Rough figures, taken from calculations and perturbed at random.

When Be substituting for Ge or Si at the Si/Si$_{0.75}$Ge$_{0.25}$(001) interface (1.66×10¹⁴ per cm²) (remark: the alloy is an ordered stand-in) is treated with approximate DFT (r2SCAN), the dopant energy in bulk Si relative to bulk Si$_{0.75}$Ge$_{0.25}$ is about 0.26 eV.
Q: What is the approximate DFT (r2SCAN) partitioning energy (bulk In$_{0.25}$Ga$_{0.75}$As minus bulk GaAs) for O in place of As at the interface of In0.25Ga0.75As on GaAs(001) (1.56×10¹⁴ per cm²)? A: -0.41 eV.
If you need the partitioning energy (bulk AlN minus bulk GaN) for carbon occupying the nitrogen site at the boundary between the AlN layer and the underlying GaN(0001) (2.85×10¹⁴ per cm²), approximate hybrid DFT (HSE06) gives about 1.04 eV.
Evaluating the partitioning energy (bulk In$_{0.25}$Ga$_{0.75}$N minus bulk GaN) for the hydrogen interstitial at the interface between In$_{0.25}$Ga$_{0.75}$N and the GaN(0001) substrate (2.85×10¹⁴ per cm²) with approximate DFT (r2SCAN) gives about -0.57 eV.
In this work, the solute partitioning energy from silicon into Si$_{0.5}$Ge$_{0.5}$ for Tl replacing Ge or Si at the interface between Si$_{0.5}$Ge$_{0.5}$ and the Si(001) substrate (1.69×10¹⁴ per cm²) (remark: the alloy is an ordered stand-in) at the approximate hybrid DFT (HSE06) level is -0.2 eV.
Note that the approximate DFT (r2SCAN) dopant energy in bulk Ge relative to bulk Si$_{0.25}$Ge$_{0.75}$ for Na as an interstitial at the interface of Ge on Si0.25Ge0.75(001) (1.59×10¹⁴ per cm²) (remark: the alloy is an ordered stand-in) is -0.03 eV.
Applied to the hydrogen interstitial at the interface between Al$_{0.25}$Ga$_{0.75}$As and the GaAs(001) substrate (1.56×10¹⁴ per cm²), approximate DFT (r2SCAN) gives the partitioning energy (bulk Al$_{0.25}$Ga$_{0.75}$As minus bulk GaAs) as about -0.10 eV.
For the hydrogen interstitial at the interface between In$_{0.5}$Ga$_{0.5}$As and the InP(001) substrate (1.43×10¹⁴ per cm²), the approximate hybrid DFT (HSE06) partitioning energy (bulk In$_{0.5}$Ga$_{0.5}$As minus bulk InP) is 0.0 eV.
Our approximate hybrid DFT (HSE06) estimate of the partitioning energy (bulk In$_{0.5}$Al$_{0.5}$As minus bulk InP) for a substitutional Ga impurity (Al or In site) at the In$_{0.5}$Al$_{0.5}$As/InP(001) interface (1.43×10¹⁴ per cm²) is about -0.11 eV.
Property: partitioning energy (bulk Ge minus bulk Si); system: Sn in place of Ge or Si at the interface of Ge on Si(110) (1.59×10¹⁴ per cm²); approximate DFT (r2SCAN) value: 0.06 eV.
The entry for an interfacial Ge impurity occupying the Al, Ga or In site in the In$_{0.5}$Al$_{0.5}$As-on-In$_{0.5}$Ga$_{0.5}$As(001) heterostructure (1.44×10¹⁴ per cm²) records the approximate DFT (r2SCAN) partitioning energy (bulk In$_{0.5}$Al$_{0.5}$As minus bulk In$_{0.5}$Ga$_{0.5}$As) as 0.03 eV.
Within the approximate DFT (r2SCAN) approximation, the solute partitioning energy from germanium into GaAs for the sodium interstitial defect at the interface formed by GaAs on the (001) face of germanium (1.55×10¹⁴ per cm²) takes the value 0.10 eV.
Checked the approximate hybrid DFT (HSE06) solute partitioning energy from germanium into Si$_{0.5}$Ge$_{0.5}$ for indium replacing germanium or silicon at the interface of Si$_{0.5}$Ge$_{0.5}$ grown on (001)-oriented germanium (1.55×10¹⁴ per cm²) (remark: the alloy is an ordered stand-in) and got 0.23 eV.
The partitioning energy (bulk In$_{0.25}$Ga$_{0.75}$As minus bulk GaAs) that approximate hybrid DFT (HSE06) assigns to a substitutional Fe impurity (Ga or In site) at the In$_{0.25}$Ga$_{0.75}$As/GaAs(001) interface (1.56×10¹⁴ per cm²) is -0.09 eV.
For a system consisting of the fluorine interstitial at the interface between In$_{0.25}$Ga$_{0.75}$N and the GaN(0001) substrate (2.85×10¹⁴ per cm²), the approximate DFT (r2SCAN) partitioning energy (bulk In$_{0.25}$Ga$_{0.75}$N minus bulk GaN) is -0.7 eV.
Turning to Be in place of Ge or Si at the interface of Si0.5Ge0.5 on Ge(001) (1.55×10¹⁴ per cm²) (remark: the alloy is an ordered stand-in), the approximate hybrid DFT (HSE06) solute partitioning energy from germanium into Si$_{0.5}$Ge$_{0.5}$ amounts to 0.49 eV.
What does approximate hybrid DFT (HSE06) give for the partitioning energy (bulk Ge minus bulk Si) of the Ge/Si(111) heterojunction with Cu incorporated interstitially at the interface (1.95×10¹⁴ per cm²) (remark: another sort of site lies lower)? 0.37 eV.
The approximate hybrid DFT (HSE06) solute partitioning energy from silicon into Si$_{0.5}$Ge$_{0.5}$ for N in place of Ge or Si at the interface of Si0.5Ge0.5 on Si(001) (1.69×10¹⁴ per cm²) (remark: another sort of site lies lower; the alloy is an ordered stand-in) is about 0.16 eV.
